Estimated by a model fitted to DFT

With estimated r2SCAN+rVV10, we obtain for PrN (100) deposited on RbAgO (110) a work of separation of 0.62 J m⁻². Calculations on Ta$_3$S$_2$ (010) deposited on NbIr$_3$ (110) with estimated r2SCAN+rVV10 yield a work of separation of 2.16 J m⁻². Calculations on Pm-3m FeNi3(111) on P63/mmc PdTe(0001) with estimated r2SCAN+rVV10 yield a work of separation of 2.72 J m⁻². With estimated r2SCAN+rVV10, we obtain for the Os (0001)/W5Si3-type W$_5$Si$_3$ (101) interface (remark: this method has passed no lab check, and failed one on pairs that react) a work of separation of 5.36 J m⁻². Calculations on TiB (001) deposited on Li$_2$PdO$_2$ (001) with estimated r2SCAN+rVV10 (remark: this method failed a lab check: work of separation) yield a work of separation of 2.81 J m⁻². With estimated r2SCAN+rVV10, we obtain for Amm2 BaTiO3(100) on Pbca PdSe2(001) a work of separation of 0.63 J m⁻². Calculations on NbAs (103) deposited on LaSeF (10-10) with estimated r2SCAN+rVV10 (remark: this method failed a lab check: work of separation) yield a work of separation of 0.64 J m⁻². Calculations on NbSb$_2$ (10-1) deposited on Ru (0001) with estimated r2SCAN+rVV10 yield a work of separation of 2.55 J m⁻². With estimated r2SCAN+rVV10, we obtain for Ta$_2$Se (001) deposited on MgSb$_2$O$_6$ (100) (remark: this method failed a lab check: work of separation) a work of separation of 0.46 J m⁻². Calculations on LaLuO$_3$ (001) deposited on KBiS$_2$ (10-14) with estimated r2SCAN+rVV10 yield a work of separation of 0.65 J m⁻². With estimated r2SCAN+rVV10, we obtain for ZrIr$_3$ (110) deposited on Ca$_3$Ti$_2$O$_7$ (100) (remark: this method failed a lab check: work of separation) a work of separation of 1.45 J m⁻². With estimated r2SCAN+rVV10, we obtain for the Ta (110)/tungsten carbide-type MoC (10−10) interface (remark: this method has passed no lab check, and failed one on pairs that react) a work of separation of 6.34 J m⁻². With estimated r2SCAN+rVV10, we obtain for SrTl (110) deposited on CoSi (100) a work of separation of 1.99 J m⁻². Calculations on Ni$_2$Si (100) deposited on CaH$_2$ (100) with estimated r2SCAN+rVV10 (remark: this method failed a lab check: work of separation) yield a work of separation of 2.39 J m⁻². Calculations on ZnO$_2$H$_2$ (001) deposited on GeF$_2$ (101) with estimated r2SCAN+rVV10 yield a work of separation of 0.73 J m⁻². Calculations on YAg (110) deposited on InAs (100) with estimated r2SCAN+rVV10 (remark: this method failed a lab check: work of separation) yield a work of separation of 1.9 J m⁻². With estimated r2SCAN+rVV10, we obtain for CuMnAs (001) deposited on Tb$_2$O$_2$Te (101) (remark: this method failed a lab check: work of separation) a work of separation of 1.4 J m⁻². Calculations on Pm-3m BaNbO3(111) on Pm-3m YZn(100) with estimated r2SCAN+rVV10 yield a work of separation of 2 J m⁻². Calculations on SrNbO$_3$ (100) deposited on V (110) with estimated r2SCAN+rVV10 yield a work of separation of 2.88 J m⁻². Calculations on V$_5$Si$_3$ (110) deposited on MgSe$_2$ (110) with estimated r2SCAN+rVV10 (remark: this method failed a lab check: work of separation) yield a work of separation of 2.78 J m⁻². With estimated r2SCAN+rVV10, we obtain for PtIn$_2$ (110) deposited on CdCN$_2$ (01-12) (remark: this method failed a lab check: work of separation) a work of separation of 0.68 J m⁻². Calculations on the Zr (0001)/SnO2-terminated cubic perovskite-type BaSnO$_3$ (001) interface with estimated r2SCAN+rVV10 (remark: this method failed a lab check: a work of adhesion's change between two substrates) yield a work of separation of 3.78 J m⁻². Calculations on the Sc (0001)/baryte-type BaSO$_4$ (100) interface with estimated r2SCAN+rVV10 (remark: this method failed a lab check: a work of adhesion's change between two substrates) yield a work of separation of 1.11 J m⁻². Calculations on Ac (111) deposited on CaTi$_2$O$_4$ (010) with estimated r2SCAN+rVV10 yield a work of separation of 1.98 J m⁻².